Approximate values from a learned model for real and hypothetical materials:

Calculations on SrAuSnF7 [P2/m] with ML-hybrid DFT (HSE06) yield an estimated bandgap energy of 2.7 eV.